At the ML-r²SCAN with spin–orbit coupling level, AlCd2AgSe4 (space group #121) shows a CB spin splitting of 0 meV.
According to ML-r²SCAN with spin–orbit coupling, ordered MnGa0.5Al0.5Te2 (space group #5) has a CB spin splitting of 5 meV.
At the ML-r²SCAN with spin–orbit coupling level, BAsO3Se (space group P-1) shows a CB spin splitting of 0 meV.
According to ML-r²SCAN with spin–orbit coupling, ordered Na0.5Rb0.5SrF3 (space group #15) has a CB spin splitting of 0 meV.
At the ML-r²SCAN with spin–orbit coupling level, CdCs2P2O7 (space group #62) shows a CB spin splitting of 0 meV.
At the ML-r²SCAN with spin–orbit coupling level, H6C19N3F9 (space group #19) shows a CB spin splitting of 0 meV.
At the ML-r²SCAN with spin–orbit coupling level, ordered Ba2SbI0.5Cl0.5 (space group #10) shows a CB spin splitting of 0 meV.
According to ML-r²SCAN with spin–orbit coupling, Lu2SrS4 (space group #7) has a CB spin splitting of 0 meV.
At the ML-r²SCAN with spin–orbit coupling level, LiGe2AsSe6 (space group #15) shows a CB spin splitting of 0 meV.
According to ML-r²SCAN with spin–orbit coupling, Ag3Na3Sb2 (space group #166) has a CB spin splitting of 0 meV.
At the ML-r²SCAN with spin–orbit coupling level, CdLi3BaCsSBr6 (space group #12) shows a CB spin splitting of 0 meV.
According to ML-r²SCAN with spin–orbit coupling, K2CdBr3F (space group Cc) has a CB spin splitting of 0 meV.
At the ML-r²SCAN with spin–orbit coupling level, C20H23Br3O7 (space group #124) shows a CB spin splitting of 0 meV.
At the ML-r²SCAN with spin–orbit coupling level, C8H6I2HgSe4 (space group P2/c) shows a CB spin splitting of 0 meV.
At the ML-r²SCAN with spin–orbit coupling level, CeNF (space group P4/nmm) shows a CB spin splitting of 0 meV.
According to ML-r²SCAN with spin–orbit coupling, BeK2Se2 (space group #72) has a CB spin splitting of 0 meV.